Machine-learning estimates, not calculations

We ran ML-estimated r2SCAN on Cu migration by the vacancy mechanism in CaF2 (space group Fm-3m) (fluorite-type, on Ca's site, paired with a vacancy of Ca, charge -2) and found that its migration barrier is 1.78 eV.
When C diffusing interstitially in monoclinic HfO₂ (space group P2₁/c, #14) (q=0) is calculated with ML-predicted r2SCAN, the migration barrier is 2.17 eV.
We ran surrogate r2SCAN on Hf diffusing interstitially in zircon-type ZrSiO₄ (space group I4₁/amd, #141) (q=+4) and found that its migration barrier is 1.13 eV.
We ran estimated HSE06 on Mo diffusing interstitially in α-quartz GeO₂ (space group P3₁21, #152) (q=+2) and found that its migration barrier is 1.15 eV.
When diffusion of the Sn(Si)-V(Si) complex in diamond-cubic Si (space group Fd3̄m, #227) (q=-2) is calculated with ML-estimated r2SCAN, the migration barrier is 1.78 eV.
We ran ML-r2SCAN on Se migration by the vacancy mechanism in BeO (space group P63mc) (wurtzite, on O's site, paired with a vacancy of O, charge -2) and found that its migration barrier is 5.47 eV.
When Mo diffusing interstitially in bixbyite In₂O₃ (space group Ia3̄, #206) (q=+4) is calculated with estimated r2SCAN, the migration barrier is 1.63 eV.
When diffusion of the H(Ru)-V(Ru) complex in hcp Ru (space group P6₃/mmc, #194) is calculated with surrogate r2SCAN, the migration barrier is 1.16 eV.
We ran estimated r2SCAN on diffusion of the Cu(Si)-V(Si) complex in fluorite-type CoSi₂ (space group Fm3̄m, #225) and found that its migration barrier is 1.73 eV.
We ran estimated HSE06 on Fe diffusing interstitially in rhombohedral YOF (space group R3̄m, #166) (q=0) and found that its migration barrier is 1.85 eV.
When diffusion of the Cr(Ge)-V(Ge) complex in diamond-cubic Ge (space group Fd3̄m, #227) (q=-1) is calculated with ML-r2SCAN, the migration barrier is 1 eV.
When W diffusing interstitially in β-Ga₂O₃ (space group C2/m, #12) (q=+4) is calculated with ML-HSE06, the migration barrier is 1.56 eV.
When Ni diffusing interstitially in tetragonal SrTiO₃ (space group I4/mcm, #140) (q=+3) is calculated with ML-estimated HSE06, the migration barrier is 2 eV.
When Ca migration by the vacancy mechanism in CdTe (space group F-43m) (zinc-blende, on Cd's site, paired with a vacancy of Cd, charge -2) is calculated with ML-estimated r2SCAN, the migration barrier is 1.52 eV.
When Ta diffusing interstitially in orthorhombic Si₂N₂O (space group Cmc2₁, #36) (q=+3) is calculated with ML-estimated HSE06, the migration barrier is 1.23 eV.
We ran ML-HSE06 on As migration by the interstitial mechanism in LaAlO3 (space group R-3c) (rhombohedral, charge -1) and found that its migration barrier is 0.99 eV.